Compound & Symmetry & Theory & Heat of formation [eV per atom] \\
\hline
Be$_2$Ca$_3$Si$_3$ & Cmcm & ML-DFT (r2SCAN) & -0.4 \\